Machine-learning estimates, not calculations

- wurtzite GaN, first-neighbour pair formed by an interstitial O atom and La occupying one Ga site: ML-HSE06 neutral binding energy 0.48 eV
- rutile GeO2, nearest-neighbor pair of a C_O substitution and carbon replacing an oxygen atom: ML-predicted HSE06 binding energy (attraction positive) for C_O(+2) + C_O(+2) → C_O–C_O(+4) 3.73 eV
- cubic BN, C_B-Ta_B complex: ML-HSE06 complex binding energy, C_B(-1) + Ta_B(-1) → C_B–Ta_B(-2) 1.89 eV
- zinc-blende AlAs (space group F-43m), nearest-neighbor pair of a hafnium atom occupying an aluminum site and aluminum on the arsenic site: ML-estimated HSE06 complex binding energy, Al_As(+1) + Hf_Al(+1) → Al_As–Hf_Al(+2) 0.05 eV
- zinc-blende SiGe (space group F-43m), interstitial Be next to interstitial vanadium (V, which isn't a vacancy), an ordered alloy: ML-estimated hybrid DFT (HSE06) binding energy (positive if they attract) (Be_i(0) + vanadium_i(+2) → Be_i–vanadium_i(+2)) 0.68 eV
- rhombohedral LaAlO3 (space group R-3c), nearest-neighbour pair of Si substituting for O and the C_La substitutional defect: surrogate HSE06 association energy for C_La(+1) + Si_O(+2) → C_La–Si_O(+3) 3.52 eV
- 2H-MoS2 (space group P63/mmc), Zn on Mo's site next to a vacancy of S: surrogate HSE06 association energy for Zn_Mo(-2) + v_S(0) → Zn_Mo–v_S(-2) 0.84 eV
- C (space group Fd-3m), nearest-neighbour configuration of Al occupying one C site and one Cu atom in an interstitial position: surrogate HSE06 stabilization energy of the pair in Al_C(-1) + Cu_i(0) → Al_C–Cu_i(-1) 0.4 eV
- α-Al2O3, single Sr atom replacing Al immediately neighbouring the S-on-O substitution: estimated HSE06 complex binding energy, S_O(+1) + Sr_Al(-1) → S_O–Sr_Al(0) 1.23 eV
- zinc-blende GaAs (space group F-43m), single Ti atom replacing Ga paired with Na at a site normally held by Ga at nearest-neighbour distance: surrogate HSE06 association energy for Na_Ga(-2) + Ti_Ga(0) → Na_Ga–Ti_Ga(-2) 0.11 eV
- cubic Sc2O3 (space group Ia-3), Zr in place of one Sc atom beside As substituting for Sc: ML-predicted HSE06 pair binding energy (As_Sc(0) + Zr_Sc(+1) → As_Sc–Zr_Sc(+1)) 0.29 eV
- alpha-Ge, Te on Ge's site next to interstitial F: ML-predicted HSE06 fixed-charge binding energy for Te_Ge(+2) + F_i(-1) → Te_Ge–F_i(+1) 0.79 eV
- alpha-quartz SiO2 (space group P3221), zirconium atom occupying a silicon site beside a strontium atom occupying a silicon site: surrogate HSE06 binding energy of the pair in charge state -1 0.53 eV
- bixbyite In2O3 (space group Ia-3), nearest-neighbor pair of Ga in place of one In atom and Be at an In site: surrogate HSE06 binding energy (positive if they attract) (Fermi level at the host's own trapped hole's level) 0.1 eV
- silicon, V_Si-Fe_i complex: ML-HSE06 binding energy with pair and constituents neutral 2.13 eV
- hafnon, HfSiO4, C on Hf's site next to La on Hf's site: ML-HSE06 equilibrium binding energy at the conduction band's bottom -0.65 eV
- wurtzite AlN, S on the N sublattice in the first coordination shell of the Fe interstitial: estimated HSE06 binding energy (positive if they attract) (S_N(0) + Fe_i(0) → S_N–Fe_i(0)) 0.35 eV
- 4H-SiC (space group P63mc), Ga on C's site next to vanadium (V, which isn't a vacancy) on Si's site: surrogate HSE06 binding energy (positive if they attract) (Ga_C(+1) + vanadium_Si(+1) → Ga_C–vanadium_Si(+2)) 0.75 eV
- monoclinic HfO2, La at a Hf site next to interstitial Cr: estimated HSE06 binding energy (positive if they attract) (between neutral defects) 3.61 eV
- monoclinic ZrO2, Sr substituting for Zr adjacent to C at an interstitial site: estimated HSE06 energy gain upon Sr_Zr(-2) + C_i(+1) → Sr_Zr–C_i(-1) 0.89 eV
- β-Si3N4, Ta on Si's site next to interstitial Na: ML-estimated HSE06 equilibrium binding energy at the valence band's top -0.37 eV
- Hf0.5Zr0.5O2 in hafnia's polar orthorhombic form, with Hf and Zr in alternate (001) planes, single W atom replacing Hf as a nearest neighbour of the P_Hf substitutional defect: ML-predicted HSE06 binding energy in the neutral charge state 0.33 eV
- beta-Ga2O3, substitutional Te on the O site next to Mo occupying one Ga site: surrogate HSE06 pair binding energy (Mo_Ga(+2) + Te_O(0) → Mo_Ga–Te_O(+2)) 0.22 eV
- MgO (space group Fm-3m), Li replacing a Mg atom next to a C_i interstitial: ML-predicted HSE06 binding energy for E_F pinned at mid-gap 1.2 eV
- crystalline InGaZnO4, with Ga and Zn ordered in rows, complex of Al substituting for In and Ag on the In sublattice at nearest-neighbour separation: surrogate HSE06 energy gain upon Ag_In(-1) + Al_In(0) → Ag_In–Al_In(-1) 0.25 eV
- fluorite CaF2, In on the Ca site paired with Lu on the Ca site: ML-estimated HSE06 binding energy (attraction positive) for In_Ca(-1) + Lu_Ca(-1) → In_Ca–Lu_Ca(-2) 0.07 eV
- bulk 2H-WSe2, Re_W-Co_i pair: ML-HSE06 complex binding energy, Re_W(0) + Co_i(+1) → Re_W–Co_i(+1) 0.03 eV
- zinc-blende GaSb, nearest-neighbour pair of one Cr atom in an interstitial position and one P atom in place of a host Ga atom: ML-HSE06 complex binding energy for total charge 0 0.73 eV
- rutile (TiO2), one W atom in place of a host Ti atom adjacent to Re occupying one Ti site: ML-estimated HSE06 charge-conserving binding energy for Re_Ti(0) + W_Ti(0) → Re_Ti–W_Ti(0) 0.25 eV
- rutile SnO2, Te occupying one O site directly beside an interstitial H atom: ML-estimated HSE06 fixed-charge binding energy (q = +7) -1.43 eV
- wurtzite ZnO (space group P63mc), Li_i defect and the Sb-on-Zn substitution on neighbouring sites: ML-HSE06 energy released by the reaction Sb_Zn(+1) + Li_i(+1) → Sb_Zn–Li_i(+2) -0.47 eV